These calculated values have been blurred a little, so none is exact

| formula | space group | system | method | remark | result |
|---|---|---|---|---|---|
| ordered zinc-blende In₀.₅Ga₀.₅As | - | interstitial Be diffusion, 2+ charge state | approximate r2SCAN meta-GGA | - | migration barrier in the (0 0 1) plane 0.7 eV |
| Y2O3 | Ia-3 | Ru migration by the interstitial mechanism, bixbyite, charge +1, unpaired electrons: 1 | approximate r2SCAN meta-GGA | If the spin changes on the way, to 3 unpaired electrons, the barrier in r2SCAN could be as low as 2.10 eV; If the spin changes on the way, to 3 unpaired electrons, the barrier in HSE06 could be as low as 2.14 eV | migration barrier for 3D diffusion 1.4 eV |
| MgO (magnesium oxide) | - | vacancy-assisted diffusion of substitutional N on O sites, 1+ charge state | approximate r2SCAN meta-GGA | - | migration barrier for 3D diffusion 2.85 eV |
| InP (indium phosphide) | - | interstitial Si diffusion, 2+ charge state | approximate r2SCAN meta-GGA | - | migration barrier for 3D diffusion 0.64 eV |
| tetragonal strontium titanate | - | interstitial Ca diffusion, 2+ charge state | approximate r2SCAN meta-GGA | - | migration barrier for 3D diffusion 1.66 eV |
| Si | Fd-3m | As migration by the vacancy mechanism, diamond-cubic, on Si's site, paired with a vacancy of Si, charge 0, unpaired electrons: 1 | approximate r2SCAN meta-GGA | - | migration barrier for 3D diffusion 1.29 eV |